Calculated results with some random noise added

{"formula": "Si", "case": "nearest-neighbor Sn_Si–N_i pair", "xc": "approximate hybrid DFT (HSE06)", "binding energy (positive if they attract) (between neutral defects) [eV]": 0.42}
{"formula": "α-Al2O3", "sg": "R-3c", "case": "nearest-neighbor Y_Al–Zr_Al pair", "xc": "approximate hybrid DFT (HSE06)", "remark": "some electrons of Y_Al–Zr_Al(-2) may be the host's own", "binding energy (positive if they attract) (Y_Al(0) + Zr_Al(-1) + e⁻ → Y_Al–Zr_Al(-2)) [eV]": 1.39}
{"formula": "monoclinic ZrO2", "sg": "P21/c", "case": "Mg on Zr's site next to Si on Zr's site", "xc": "approximate hybrid DFT (HSE06)", "remark": "the host may rearrange around Mg_Zr–Si_Zr(+1); a lower state of Mg_Zr–Si_Zr(+1) may be missing", "binding energy (positive if they attract) (Mg_Zr(0) + Si_Zr(+1) → Mg_Zr–Si_Zr(+1)) [eV]": 0.99}
{"formula": "GaN", "case": "nearest-neighbor F_i–H_i pair", "xc": "approximate hybrid DFT (HSE06)", "remark": "F_i–H_i can rearrange into a lower defect; F_i can rearrange into a lower defect", "binding energy (positive if they attract) (F_i(0) + H_i(+1) → F_i–H_i(+1)) [eV]": 0.48}
{"formula": "m-HfO2", "case": "nearest-neighbor W_Hf–Zr_Hf pair", "xc": "approximate hybrid DFT (HSE06)", "remark": "some electrons of W_Hf–Zr_Hf(-3) may be the host's own; some electrons of W_Hf(-3) may be the host's own", "binding energy (positive if they attract) (W_Hf(-3) + Zr_Hf(0) → W_Hf–Zr_Hf(-3)) [eV]": 0.36}
{"formula": "bixbyite In2O3", "sg": "Ia-3", "case": "C on O's site next to Ga on In's site", "xc": "approximate hybrid DFT (HSE06)", "remark": "the host may rearrange around C_O(+4)", "binding energy (positive if they attract) (C_O(+4) + Ga_In(0) + e⁻ → C_O–Ga_In(+3)) [eV]": 1.17}
{"formula": "β-Ga2O3", "case": "nearest-neighbor Ge_Ga–In_Ga pair", "xc": "approximate hybrid DFT (HSE06)", "binding energy (positive if they attract) (Ge_Ga(+1) + In_Ga(0) → Ge_Ga–In_Ga(+1)) [eV]": 0.31}
{"formula": "GaAs", "case": "nearest-neighbor As_Ga–Cu_Ga pair", "xc": "approximate hybrid DFT (HSE06)", "binding energy (positive if they attract) (As_Ga(+1) + Cu_Ga(-2) → As_Ga–Cu_Ga(-1)) [eV]": 0.63}
{"formula": "Ge", "case": "nearest-neighbor Ga_Ge–In_Ge pair", "xc": "approximate hybrid DFT (HSE06)", "binding energy (positive if they attract) (Fermi level at the valence band's top) [eV]": 0.14}
{"formula": "zinc-blende SiGe", "sg": "F-43m", "case": "As on Si's site next to interstitial H, an ordered alloy", "xc": "approximate hybrid DFT (HSE06)", "remark": "As_Si–H_i can rearrange into a lower defect", "binding energy (positive if they attract) (Fermi level at the valence band's top) [eV]": -0.1}
{"formula": "ZnO", "case": "nearest-neighbor Al_Zn–In_Zn pair", "xc": "approximate hybrid DFT (HSE06)", "binding energy (positive if they attract) (Fermi level at mid-gap) [eV]": -0.69}
{"formula": "HfZrO4", "sg": "Pc", "case": "nearest-neighbor N_O–Y_Zr pair, an ordered alloy", "xc": "approximate hybrid DFT (HSE06)", "remark": "the host may rearrange around N_O–Y_Zr(+4); N_O–Y_Zr(+4) may not be converged; the host may rearrange around N_O(+5); N_O(+5) may not be converged", "binding energy (positive if they attract) (N_O(+5) + Y_Zr(-1) → N_O–Y_Zr(+4)) [eV]": 0.74}
{"formula": "4H-SiC", "sg": "P6_3mc", "case": "nearest-neighbor Ga_Si–Va_C pair", "xc": "approximate hybrid DFT (HSE06)", "binding energy (positive if they attract) (Fermi level at mid-gap) [eV]": 2.06}
{"formula": "rutile TiO2", "case": "nearest-neighbor Al_Ti–H_i pair", "xc": "approximate hybrid DFT (HSE06)", "remark": "sensitive to the host's soft mode", "binding energy (positive if they attract) (Al_Ti(-1) + H_i(0) → Al_Ti–H_i(-1)) [eV]": -0.05}
{"formula": "quartz (SiO2)", "sg": "P3_221", "case": "nearest-neighbor C_Si–Cu_i pair", "xc": "approximate hybrid DFT (HSE06)", "remark": "C_Si–Cu_i can rearrange into a lower defect", "binding energy (positive if they attract) (C_Si(0) + Cu_i(+2) → C_Si–Cu_i(+2)) [eV]": 0.48}
{"formula": "diamond (C)", "case": "nearest-neighbor Be_C–N_C pair", "xc": "approximate hybrid DFT (HSE06)", "binding energy (positive if they attract) (Be_C(-2) + N_C(+1) → Be_C–N_C(-1)) [eV]": 4.25}
{"formula": "AlN", "case": "nearest-neighbor B_Al–Zr_Al pair", "xc": "approximate hybrid DFT (HSE06)", "binding energy (positive if they attract) (B_Al(0) + Zr_Al(-1) → B_Al–Zr_Al(-1)) [eV]": 0.78}
{"formula": "cubic Sc2O3", "case": "nearest-neighbor Al_Sc–N_O pair", "xc": "approximate hybrid DFT (HSE06)", "binding energy (positive if they attract) (Al_Sc(0) + N_O(-1) → Al_Sc–N_O(-1)) [eV]": -0.13}
{"formula": "2H-WS2", "sg": "P63/mmc", "case": "Cl on S's site next to Cl on S's site", "xc": "approximate hybrid DFT (HSE06)", "remark": "Cl_S–Cl_S(+2) has its parts in two layers", "binding energy (positive if they attract) (Cl_S(+1) + Cl_S(+1) → Cl_S–Cl_S(+2)) [eV]": -0.48}
{"formula": "rutile SnO2", "sg": "P42/mnm", "case": "F on O's site next to a vacancy of O", "xc": "approximate hybrid DFT (HSE06)", "binding energy (positive if they attract) (between neutral defects) [eV]": 0.56}
{"formula": "cubic Y2O3", "case": "nearest-neighbor Al_Y–Va_Y pair", "xc": "approximate hybrid DFT (HSE06)", "remark": "the host may rearrange around Al_Y–v_Y(0); the host may rearrange around v_Y(+2); a lower state of v_Y(+2) may be missing", "binding energy (positive if they attract) (Fermi level at the host's own trapped hole's level) [eV]": -1.59}
{"formula": "2H-WSe2", "sg": "P63/mmc", "case": "P on Se's site next to Re on W's site", "xc": "approximate hybrid DFT (HSE06)", "remark": "the donor level of Re_W is probably too deep", "binding energy (positive if they attract) (between neutral defects) [eV]": 1.87}
{"formula": "MgO", "case": "nearest-neighbor F_O–Li_Mg pair", "xc": "approximate hybrid DFT (HSE06)", "binding energy (positive if they attract) (F_O(+1) + Li_Mg(-1) → F_O–Li_Mg(0)) [eV]": 0.85}
{"formula": "ZrSiO4", "sg": "I4_1/amd", "case": "nearest-neighbor La_Zr–P_Si pair", "xc": "approximate hybrid DFT (HSE06)", "binding energy (positive if they attract) (between neutral defects) [eV]": 6.69}